Task: estimate the ML-r2SCAN result for EuSn (space group Cmcm).
Answer: estimated band gap 0.00 eV

Q: What does ML-DD-RSH-CAM give for a V(Sn) center in KPrSnTeSe2 (space group P3m1) (remark: further charges may be stable; 4f levels left out)?
A: The charge-state transition level (0/-1) referenced to the VBM is 0.09 eV.

Q: What does ML-r2SCAN give for NaLi2BO3 (space group Pnma)?
A: The electronic dielectric constant is 2.42.

Task: estimate the ML-r2SCAN result for the (0001) face of SrMoN2 (space group P6_3/mmc).
Answer: E_surf 1.22 J/m2

Q: What does ML-r2SCAN give for amorphous Ni-Mo alloy (41 at.% Mo, balance Ni) (remark: a learned potential made the glass; the modulus is about 15% above a fully relaxed glass's)?
A: The Young's modulus (Y) is 157 GPa.

Q: What does ML-r2SCAN with hybrid band edges give for the interface between a-Ti0.7Ge0.3O1.71N0.19 and GaN (remark: a learned potential made the glass; this method failed a lab check)?
A: The electron barrier height is 0.88 eV.

Q: What does ML-r2SCAN give for the (010) face of KHfCuGe3Se6 (space group Pnma) (from the bulk band edges)?
A: The valence band maximum below the vacuum level is 4.21 eV.

Task: estimate the ML-r2SCAN+rVV10 result for Zr3Al8Zn3In4N18 (space group P-1).
Answer: shear modulus 81 GPa

Q: What does ML-r2SCAN give for Hf6NiAg5 (space group Immm)?
A: The plasma frequency is 3.43 eV.

Q: What does ML-HSE06 give for ordered Mo0.75W0.25SO (space group Cmmm)?
A: The electronic dielectric constant is 9.2.

Task: estimate the ML-r2SCAN with HSE06 band edges result for Ba on P's site in BaP2O6 (space group P21/c) (in the growth that favours it most) (remark: further charges may be stable).
Answer: defect formation enthalpy with the Fermi energy at midgap 4.02 eV

Task: estimate the ML-r2SCAN result for Zr2TiCo2Al3 (space group Amm2).
Answer: plasma frequency 2.44 eV

Task: estimate the ML-r2SCAN+U and HSE06 result for MnSbF5·2H2O (space group Imma).
Answer: electronic dielectric constant 2.25

Q: What does ML-r2SCAN give for the (11-21) surface of BaMgMn4 (space group P-6m2)?
A: The E_surf is 0.81 J/m2.

Task: estimate the ML-r2SCAN with HSE06 band edges result for the ScZn12–AlGaN2(000-1) interface (remark: this method failed a lab check).
Answer: Ec − EF at the interface 2.15 eV

Q: What does ML-r2SCAN+rVV10 with HSE06 band edges give for Fm-3m Pd(100) on R-3m LaSb5O12(10-14) (remark: this method failed a lab check)?
A: The Ec − EF at the interface is 2.08 eV.

Task: estimate the ML-r2SCAN with HSE06 band edges result for the MoPt2Si3–Si(111) interface (remark: this method failed a lab check).
Answer: Ec − EF at the interface 0.70 eV

Q: What does ML-HSE06 give for Cs4ZnIn2SiTe8 (space group P2/c)?
A: The electronic dielectric constant is 5.23.

Q: What does ML-HSE06 + spin-orbit coupling give for In0.5Ga0.5As0.875P0.125/GaAs on GaAs(110) (remark: this method failed a lab check)?
A: The band offset CBM(second layer) − CBM(first layer) is 0.22 eV.

Q: What does ML-r2SCAN+rVV10 give for Ba4SbAsBr2 (space group P2/m)?
A: The electron effective mass m* is 0.44 m0.

Task: estimate the ML-HSE06 result for CsInWO4BrCl (space group C2/m).
Answer: enthalpy of formation -1.89 eV/atom

Q: What does ML-r2SCAN give for a neutral V(Co) center in Mn3Co (space group Pmm2) (Co-rich)?
A: The formation energy is 1.70 eV.

Task: estimate the ML-r2SCAN+rVV10 result for the (111) surface of PdSe2 (space group P21/c).
Answer: valence band maximum below the vacuum level 5.32 eV

Task: estimate the ML-r2SCAN result for Co3CuNi8S6 (space group P4_2/mnm).
Answer: plasma frequency 1.87 eV